A fitted model's guesses for possibly hypothetical materials (not calculations):

We ran ML-HSE06 with spin–orbit coupling on the junction between In0.5625Al0.4375As0.25P0.75 and GaP grown on GaAs(001) (remark: this method failed a lab check) and found that its valence-band edge of In0.5625Al0.4375As0.25P0.75 above that of GaP is -0.20 eV. We ran ML-HSE06 with spin–orbit coupling on GaAs0.4375P0.5625/GaAs0.9375P0.0625 on GaAs0.5Sb0.5(001) (remark: this method failed a lab check) and found that its valence-band edge of GaAs0.4375P0.5625 above that of GaAs0.9375P0.0625 is -0.10 eV. When the junction between In0.125Ga0.875As0.1875Sb0.8125 and In0.5Ga0.5As grown on InAs(001) is calculated with ML-HSE06 with spin–orbit coupling (remark: this method failed a lab check), the valence-band edge of In0.125Ga0.875As0.1875Sb0.8125 above that of In0.5Ga0.5As is 0.37 eV. We ran ML-HSE06 with spin–orbit coupling on In0.1875Al0.125Ga0.6875As0.625P0.375/MgS on Hg0.0625Mg0.9375S(110) (remark: this method failed a lab check) and found that its valence-band edge of In0.1875Al0.125Ga0.6875As0.625P0.375 above that of MgS is 2.37 eV. We ran ML-HSE06 with spin–orbit coupling on the junction between In0.8125Al0.1875As and In0.25Al0.1875Ga0.5625As0.25Sb0.75 grown on InAs(001) (remark: this method failed a lab check) and found that its valence-band edge of In0.8125Al0.1875As above that of In0.25Al0.1875Ga0.5625As0.25Sb0.75 is -0.49 eV. We ran ML-HSE06 with spin–orbit coupling on the junction between Si0.9375Ge0.0625 and Si0.9375Sn0.0625 grown on InP(001) (remark: this method failed a lab check) and found that its valence-band edge of Si0.9375Ge0.0625 above that of Si0.9375Sn0.0625 is -0.02 eV. We ran ML-HSE06 with spin–orbit coupling on the junction between AlAs0.625Sb0.375 and AlAs0.125P0.875 grown on InAs(001) (remark: this method failed a lab check) and found that its valence-band edge of AlAs0.625Sb0.375 above that of AlAs0.125P0.875 is 0.38 eV. We ran ML-HSE06 with spin–orbit coupling on the junction between InSb and In0.4375Ga0.5625As0.3125Sb0.6875 grown on InAs(001) (remark: this method failed a lab check) and found that its valence-band edge of InSb above that of In0.4375Ga0.5625As0.3125Sb0.6875 is 0.40 eV. We ran ML-HSE06 with spin–orbit coupling on the junction between In0.125Ga0.875N and Cd0.0625Zn0.9375O grown on CdO(0001) (remark: this method failed a lab check) and found that its valence-band edge of In0.125Ga0.875N above that of Cd0.0625Zn0.9375O is 0.09 eV. We ran ML-HSE06 with spin–orbit coupling on the junction between Al0.875Ga0.125As and MgS0.8125Se0.1875 grown on InP(001) (remark: this method failed a lab check) and found that its valence-band edge of Al0.875Ga0.125As above that of MgS0.8125Se0.1875 is 1.94 eV. We ran ML-HSE06 with spin–orbit coupling on AlAs0.9375Sb0.0625/AlAs0.8125Sb0.1875 on Zn0.375Cd0.625Se(001) (remark: this method failed a lab check) and found that its valence-band edge of AlAs0.9375Sb0.0625 above that of AlAs0.8125Sb0.1875 is -0.11 eV. We ran ML-HSE06 with spin–orbit coupling on the junction between Cd0.625Mg0.375S0.75Te0.25 and Si0.40625Ge0.59375 grown on InP(001) (remark: this method failed a lab check) and found that its valence-band edge of Cd0.625Mg0.375S0.75Te0.25 above that of Si0.40625Ge0.59375 is -1.26 eV.